Surrogate-model predictions

According to estimated r2SCAN, interstitial Sb diffusion in LaAlO3 in R-3c (rhombohedral, charge +3) has a migration barrier of 1.76 eV.

According to ML-estimated HSE06, an extra, interstitial chromium atom beside substitutional silicon on the zinc sublattice in ZnTe in F-43m (remark: shallow levels aren't counted) has an energy of the 0/-2 transition above the valence band top of 2.14 eV.